To the reader: each result here is what a machine-learned model estimates the named functional would give, not a calculation or measurement. Some random noise has been added.

If ML-DFT (r2SCAN) is used for the Ca/Si(001) interface with interstitial W (remark: an idealized interface), the resulting interface segregation energy (referenced to the dopant inside the semiconductor, negative if the best interface site attracts it) is about -1.78 eV.
In ML-hybrid DFT (HSE06), the total association energy (energy released when the vacancy and all dopants come together, all species neutral) associated with a vacancy with two Zn and one As on neighbouring lattice sites in diamond-cubic Ge (Fd-3m) is 3.25 eV.
The ML-hybrid DFT (HSE06) value of the binding energy of the complex for neutral pair from neutral constituents (energy released on pairing) for Ba on Ge's site next to Pd on Si's site in zinc-blende SiGe (F-43m, an ordered alloy) is 2.2 eV.
ML-DFT (r2SCAN) predicts the relaxed separation work for the Nb(110)-on-NbO(110) (niobium monoxide type) interface carrying an amount of N equivalent to 0.31 ML (remark: not checked against measurements) to be 3.3 J m⁻².
This section concerns the Bi_N–V_N pair in beta-silicon nitride, whose binding energy (positive means attraction) for neutral defects in ML-hybrid DFT (HSE06) is about 1.86 eV.
System: an extra Au atom between lattice sites trapped by a single Be4V defect in α-germanium (remark: all defects neutral); functional: ML-hybrid DFT (HSE06); interstitial trapping energy: 4.1 eV.
Q: What is the ML-hybrid DFT (HSE06) pair binding strength (energy by which the neutral pair lies below its separate neutral constituents) for a defect pair in 1L WSe<sub>2</sub> with one F atom in place of a host Se atom next to an extra C atom on the monolayer? A: about 3.34 eV.
